Formula  Space group  Case  Method  Remark  Ionization potential (IP) [eV]
tetragonal Tb2MnO4(AsO4)  No. 119  (1 0 0) face  ML-DFT-r2SCAN  4f levels left out  6.6
orthorhombic tin protactinium oxide SnPa2O6(0 3 1) surface  No. 71  -  ML-DFT-r2SCAN  -  5.6
KBiTe2  Fdd2  (101) surface  ML-r²SCAN+rVV10  -  4.7
orthorhombic sodium calcium iodide Na2CaI4(2 0 1) surface  No. 65  -  ML-r²SCAN+rVV10  -  6.4
orthorhombic NbClTe3(0 1 1) surface  No. 71  -  ML-r²SCAN+rVV10  -  5.0
monoclinic calcium bismuth sulfide CaBi2S4(1 0 0) surface  No. 12  -  ML-r²SCAN+U  -  5.5
Li5Y10Nb3V2N20  P21  (001) surface  ML-DFT-r2SCAN  -  3.9
rhombohedral titanium tin oxide Ti3Sn2O8(0001) surface  No. 166  -  ML-DFT-r2SCAN  -  5.2
cubic CaSrZnMoO6(1 1 0) surface  No. 216  -  ML-DFT-r2SCAN  -  6.1
tetragonal Li2AgIn2GaPo6(1 0 0) surface  No. 122  -  ML-DFT-r2SCAN  -  5.0
monoclinic Ge2P2Se6(0 1 0) surface  No. 7  -  ML-r²SCAN+rVV10  -  5.7
triclinic Ba4Si3Ag2Se11(1 1 -1) surface  No. 2  -  ML-r²SCAN+rVV10  -  4.9